Machine-learning estimates for materials that may not exist (not first-principles results):

We ran ML-r2SCAN+rVV10 with HSE06 band edges on zirconia (001) (P4$_2$/nmc) covered by ruthenium ditelluride (100) (Pa-3) and found that its band offset VBM(RuTe$_2$) − VBM(ZrO$_2$) is 2.92 eV.
We ran ML-r2SCAN+rVV10 on two-layer PtO(OH)$_2$ (remark: this method failed a lab check) and found that its separation energy per unit area is 0.807 J/m^2.
We ran ML-r²SCAN on Mn3Cr8Si5 [P4/mmm] and found that its shear modulus G is 124 GPa.
We ran ML-r2SCAN+rVV10 with HSE06 band edges on Fm-3m CaS(100) on P63/mmc BaNiO3(11-20) and found that its band offset VBM(CaS) − VBM(BaNiO$_3$) is 2.03 eV.
When a (11-21) slab of Ta$_{17}$Mn$_3$C$_{18}$ [P-62m] is calculated with ML-r²SCAN, the surface energy is 2.40 J/m^2.
When the silver (100)–1L platinum diselenide interface is calculated with ML-r2SCAN+rVV10, the work of adhesion W$_{adh}$ for rigid separation is 0.91 J/m^2.
When RaNi2Pb2F10 [P-1] is calculated with ML-r²SCAN, the predicted bandgap is 3.59 eV.
We ran ML-r2SCAN+rVV10 on Bi$_3$Se$_4$F [C2/m] and found that its valence-band hole effective mass is 0.66 mₑ.
We ran ML-r2SCAN+rVV10 with HSE06 band edges on silicon (110) (Fd-3m) covered by BaAgP (11-20) (P6$_3$/mmc), coincidence cell 2 and found that its band offset VBM(BaAgP) − VBM(Si) is 0.11 eV.
We ran ML-r2SCAN+rVV10 on bilayer La$_2$GeCl$_2$ (space group 166) (remark: this method failed a lab check) and found that its separation energy per unit area is 0.227 J/m^2.
We ran ML-r²SCAN on amorphous Si48Ti42Sr10 oxide (remark: a learned potential made the glass) and found that its ΔE$_f$ is -3.01 eV/atom.
We ran ML-HSE on YBiNi2O6 [R3] and found that its optical dielectric constant is 4.88.